Properties predicted by machine learning for materials that may not exist.

Task: estimate the ML-DFT-r2SCAN result for a ScCu/SiGe (001) stack.
Answer: interface energy -0.84 J/m²

Task: estimate the ML-DFT-r2SCAN result for a Pd3B/AlAs (001) stack.
Answer: interface energy 0.39 J/m²